Estimates, from a fitted model

For each compound: ML-estimated ΔH_f [eV per atom]; ML-estimated atomic volume [Å³]
Ho2UO6 is -3.77, 13.50
Ag13Th is -0.05, 18.23
Pd3Sn9Th2 is -0.58, 23.3
UGd4Na2O10 is -3.36, 14.25
calcium uranate (CaUO4) is -3.44, 13.30
plutonium disulfide (PuS2) is -1.86, 20.7
Tl4NpO5 is -1.62, 19.15